compound	symmetry	system	functional	remark	result
tetragonal PtMoNi3AlMn2	P4mm	-	ML-DFT-r2SCAN	-	shear modulus 78 GPa
monolayer α-In2Se3 (tetrahedral In down) on Re(0001)	-	-	ML-r2SCAN+rVV10	-	unrelaxed work of separation 3.04 J/m²
amorphous Hf67Sr23Zr10 oxide	-	-	ML-r2SCAN with HSE06's shift	a learned potential made the glass; this method failed a lab check	predicted Tauc gap 5.48 eV
melt-quenched amorphous GeSbSe (atomic ratio Ge:Sb:Se = 25:17:58)	-	-	ML-r2SCAN+rVV10	a learned potential made the glass	formation energy -0.17 eV/atom
monoclinic strontium yttrium niobate (Sr2YNbO6)	P2_1/c	(112) slab	ML-DFT-r2SCAN	-	surface energy 1.20 J/m2
tetragonal thorium oxyselenide (ThOSe)	P4/nmm	Mo_Se, in the growth limit that most favours this defect	ML-r2SCAN with HSE06 band edges	further charges may be stable	formation energy with Fermi level in mid gap 2.67 eV
triclinic Ba3Cs7Si9Te7As11	P-1	-	ML-DFT-r2SCAN	-	electronic permittivity 5.60
tetragonal Bi19Cs5	I4/m	-	ML-DFT-r2SCAN	-	plasma frequency 2.04 eV
WP2/GaAs(100) Schottky junction	-	-	ML-r2SCAN with HSE06 band edges	this method failed a lab check	electron barrier 0.69 eV
hexagonal La20Hg5Te9W6	P6_3/mmc	-	ML-r2SCAN+rVV10	-	formation energy -0.89 eV/atom
Cl in Al at 850 K	-	-	ML-DFT-r2SCAN	-	free energy of segregation to grain boundaries -1.39 eV
monoclinic CrLiSb4O8	C2/m	-	ML-MS2	-	predicted band gap 1.60 eV
tetragonal GaNi2Zr2Sb	I-42d	-	ML-DFT-HSE06	-	predicted band gap 0.73 eV
A-site-ordered perovskite Co4Cu3YO12	-	-	ML-r2SCAN+U	without LO-TO splitting	highest zone-center phonon 692 cm-1
trigonal Pd2ThLi3	P-3m1	-	ML-DFT-r2SCAN	-	shear modulus 17.7 GPa
orthorhombic AlInSr2O5(010) surface	Pbcn	-	ML-DFT-r2SCAN	-	surface energy 1.20 J/m2
hexagonal Au3Be9Mg2Hf4	P6_3/mmc	-	ML-DFT-r2SCAN	-	bulk modulus 130 GPa
orthorhombic GeOF2	Pnna	N_Ge	ML-r2SCAN with HSE06 band edges	further charges may be stable	transition level above valence band (+1/0) 2.40 eV
hexagonal Ti3YS8	P-62m	-	ML-DFT-HSE06	-	predicted band gap 0.00 eV
amorphous In41Si34Sn15Mg10 oxide	-	-	ML-r2SCAN+rVV10	a learned potential made the glass	formation energy -2.30 eV/atom
monoclinic V2Sc2SrBa3O12	P2_1/c	-	ML-DFT-r2SCAN	without LO-TO splitting	highest zone-center phonon 847 cm-1
rhombohedral TiB31CN31	R3m	-	ML-DFT-r2SCAN	-	predicted band gap 2.97 eV
F dissolved in Cu at 550 K	-	-	ML-DFT-r2SCAN	-	free energy of segregation to grain boundaries -0.96 eV
TiVFe4	P6/mmm	(0001) surface	an ML model of the study of adsorption in HSE06 (starting from r2SCAN's structures)	-	adsorption energy of H by HSE06 -0.91 eV
stack with a mixed oxide of indium (50%) and vanadium (50%) between amorphous SiO2 and amorphous HfO2	-	-	ML-DFT-r2SCAN	a learned potential made the glass; this method failed a lab check; the HfO2 is largely crystalline	threshold shift -0.144 V
monoclinic InSeF(11-1) surface	C2/m	-	ML-r2SCAN+rVV10	-	ionization potential 6.59 eV
TiSb2/Ge(110) Schottky junction	-	-	ML-DFT-r2SCAN	-	interface energy 0.91 J/m²
In0.4375Al0.5625As/AlAs0.0625Sb0.9375 heterojunction (substrate: CdSe(001))	-	-	ML-HSE06 with spin–orbit coupling	this method failed a lab check	electron barrier from the first layer into the second 0.69 eV
cuprite Cu2O(111)/hexagonal CdSe(0001)A stack	-	-	ML-r2SCAN+rVV10 with HSE06 band edges	-	valence offset (film less substrate) 0.46 eV
Tm2ZnSi2	P4/mbm	(110) surface	ML-DFT-r2SCAN	-	work function 3.71 eV
Hf2Pd/Si(111) Schottky junction, with segregated Ti	-	-	ML-DFT-r2SCAN	-	interface energy 0.01 J/m²
tetragonal ZnGa2Se4(100) grown on tetragonal CuInSe2(110), lattice match 2	-	-	ML-r2SCAN+rVV10	this method failed a lab check	work of separation 0.32 J/m²